Machine-learning estimates, not calculations

Q: What does estimated r²SCAN+rVV10 give for an orthorhombic Ta5B6(010)/triclinic Nb2Se9(010) junction (remark: this method failed a lab check: work of separation)?
A: The work of interfacial separation is 1.99 J/m^2.

Q: What does estimated r²SCAN+rVV10 give for bismuth(0001) bonded to calcium oxide (001) (remark: this method failed a lab check: a work of adhesion's change between two substrates)?
A: The work of separation (WoS) is 0.4 J/m^2.

Q: What does estimated r²SCAN+rVV10 give for Pm-3m YMg(100) on P-43m Cu3NbSe4(100) (remark: this method failed a lab check: work of separation)?
A: The work of interfacial separation is 2.21 J/m^2.

Task: estimate the estimated r²SCAN+rVV10 result for a cubic Co2MnGa(110)/orthorhombic cobalt digermanide (111) junction.
Answer: work of interfacial separation 3.07 J/m^2

Q: What does estimated r²SCAN+rVV10 give for Pm-3m TmIn3(110) on Im-3 IrSb3(110) (remark: this method failed a lab check: work of separation)?
A: The work of interfacial separation is 2.13 J/m^2.

Task: estimate the estimated r²SCAN+rVV10 result for a cubic rubidium calcium fluoride (110)/hexagonal lithium peroxide (10-12) junction.
Answer: work of interfacial separation 1.27 J/m^2

Task: estimate the estimated r²SCAN+rVV10 result for a tetragonal zirconium silicon selenide (001)/rhombohedral zinc metatitanate (0001) junction (remark: this method failed a lab check: work of separation).
Answer: work of interfacial separation 0.46 J/m^2

Task: estimate the estimated r²SCAN+rVV10 result for Pmmn CuTe(001) on Cmcm VB(001).
Answer: work of interfacial separation 1.37 J/m^2

Q: What does estimated r²SCAN+rVV10 give for a fcc copper(100)/tetragonal chromium dioxide (100) junction?
A: The work of interfacial separation is 1.84 J/m^2.

Task: estimate the estimated r²SCAN+rVV10 result for Fm-3m TiN(100) on Fd-3m HfW2(110).
Answer: work of interfacial separation 3.25 J/m^2

Q: What does estimated r²SCAN+rVV10 give for a rhombohedral RbSmS2(0001)/tetragonal copper indium diselenide (110) junction?
A: The work of interfacial separation is 0.25 J/m^2.

Task: estimate the estimated r²SCAN+rVV10 result for a delafossite PtCoO2(01-12)/ε-GaSe(0001) junction (remark: this method failed a lab check: work of separation).
Answer: work of interfacial separation 0.39 J/m^2